Rough figures, taken from calculations and perturbed at random

* θ-Al2O3, complex of N substituting for O and N occupying one O site at nearest-neighbour separation: approximate HSE06 (0/-2) level measured from the valence band maximum 4.15 eV
* ferroelectric orthorhombic HfO2, Si substituting for Hf paired with an O vacancy: approximate HSE06 -2/-3 level relative to the VBM 5.14 eV